These calculated values have been blurred a little, so none is exact

## rhombohedral LiO3Ta [R3c, no. 161], interstitial nickel (Ni_i) diffusion, neutral
approximate DFT-r2SCAN results
migration barrier (within the (0 0 1) plane): 1.06 eV

## hexagonal GaN, pair made of substitutional scandium on the gallium site and substitutional boron on the gallium site (ScGa–BGa)
approximate DFT-HSE06 results
binding energy (positive if they attract) (B_Ga(+1) + Sc_Ga(0) → B_Ga–Sc_Ga(+1)): 0.82 eV

## bixbyite O3Y2, oxygen divacancy (VO–VO)
approximate DFT-HSE06 results
binding energy (positive if they attract) (Fermi level at the host's own trapped hole's level): -1.46 eV

## monoclinic O2Zr, pair made of an oxygen vacancy and substitutional nitrogen on the oxygen site (VO–NO)
approximate DFT-HSE06 results
binding energy (positive if they attract) (N_O(-1) + v_O(+2) → N_O–v_O(+1)): 1.16 eV

## bixbyite In2O3 [Ia-3, no. 206], pair made of an oxygen interstitial and substitutional tin on the indium site (O_i–Sn_In)
approximate DFT-HSE06 results
binding energy (positive if they attract) (Sn_In(+1) + O_i(+1) → Sn_In–O_i(+2)): -0.16 eV

## cubic AsGa, pair made of an arsenic vacancy and substitutional beryllium on the gallium site (VAs–BeGa)
approximate DFT-HSE06 results
transition level above valence band (+2/0): 0.32 eV

## β-N4Si3 [P6_3/m, no. 176], interstitial beryllium (Be_i) diffusion, +2 charge state
approximate DFT-HSE06 results
migration barrier (along [0 0 1]): 0.57 eV

## α-quartz SiO2 [P3221], Al on Si's site next to B on Si's site
approximate DFT-HSE06 results
remark: the host may rearrange around Al_Si–B_Si(+1); the host may rearrange around Al_Si–B_Si(0)
transition level below conduction band (+1/0): 7.21 eV

## zinc-blende CdTe [F-43m], Ga on Cd's site next to Na on Cd's site
approximate DFT-HSE06 results
binding energy (positive if they attract) (Ga_Cd(+1) + Na_Cd(-1) → Ga_Cd–Na_Cd(0)): 0.38 eV

## diamond-cubic Si [Fd-3m, no. 227], V_Si-mediated Sn_Si diffusion, -1 charge state, unpaired electrons: 1
approximate DFT-HSE06 results
migration barrier (in all three dimensions): 0.94 eV

## monoclinic HfO2, pair made of substitutional sulfur on the oxygen site and substitutional sulfur on the oxygen site (SO–SO)
approximate DFT-HSE06 results
remark: a level of S_O–S_O may be missing
transition level above valence band (0/-1): 5.38 eV

## monoclinic GaInO4Zn [P2/m, no. 10], pair made of substitutional silicon on the gallium site and substitutional aluminum on the gallium site (SiGa–AlGa), modeled as an ordered alloy
approximate DFT-HSE06 results
binding energy (positive if they attract) (between neutral defects): 0.53 eV

## θ-Al2O3 [C2/m, no. 12], interstitial zirconium (Zr_i) diffusion, +2 charge state
approximate DFT-HSE06 results
migration barrier (along [0 0 1]): 2.29 eV

## monoclinic HfO4Zr [Pc, no. 7], pair made of a hydrogen interstitial defect and substitutional tantalum on the hafnium site (H_i–Ta_Hf), modeled as an ordered alloy
approximate DFT-HSE06 results
remark: some electrons of Ta_Hf–H_i(-5) may be the host's own; Ta_Hf–H_i(-5) may not be converged; some electrons of Ta_Hf(-4) may be the host's own
binding energy (positive if they attract) (Ta_Hf(-4) + H_i(-1) → Ta_Hf–H_i(-5)): -0.12 eV

## sinoite (N2OSi2), substitutional phosphorus on the silicon site (PSi)
approximate DFT-HSE06 results
transition level above valence band (+1/-1): 4.49 eV

## cubic diamond (C), pair made of a substitutional oxygen atom and a substitutional oxygen atom (OC–OC)
approximate DFT-HSE06 results
transition level above valence band (+1/0): 2.47 eV

## HfSiO4 [I41/amd], La on Hf's site next to Y on Hf's site
approximate DFT-HSE06 results
binding energy (positive if they attract) (Fermi level at mid-gap): -0.31 eV

## diamond-cubic Ge, pair made of a substitutional nitrogen atom and a substitutional aluminum atom (NGe–AlGe)
approximate DFT-HSE06 results
binding energy (positive if they attract) (Al_Ge(-1) + N_Ge(+1) → Al_Ge–N_Ge(0)): 0.89 eV

## wurtzite BeO [P6_3mc, no. 186], interstitial arsenic (As_i) diffusion, -1 charge state
approximate DFT-r2SCAN results
migration barrier (in all three dimensions): 1.26 eV

## Ag [Fm-3m], Cu migration by the vacancy mechanism, fcc, on Ag's site, paired with a vacancy of Ag
approximate DFT-r2SCAN results
migration barrier (in all three dimensions): 0.04 eV

## molybdenite (MoS2) [P6_3/mmc, no. 194], pair made of substitutional selenium on the sulfur site and substitutional rhenium on the molybdenum site (SeS–ReMo)
approximate DFT-HSE06 results
transition level above valence band (0/-1): 1.38 eV

## 4H-CSi, pair made of substitutional chlorine on the carbon site and substitutional arsenic on the silicon site (ClC–AsSi)
approximate DFT-HSE06 results
binding energy (positive if they attract) (As_Si(+1) + Cl_C(-1) + e⁻ → As_Si–Cl_C(-1)): 1.32 eV

## wurtzite AlN, substitutional zirconium on the aluminum site (ZrAl)
approximate DFT-HSE06 results
transition level above valence band (+1/0): 3.95 eV

## hexagonal La2O3 [P-3m1], Hf on La's site next to Sr on La's site
approximate DFT-HSE06 results
remark: a level of Hf_La(0) may be missing
binding energy (positive if they attract) (between neutral defects): 4.49 eV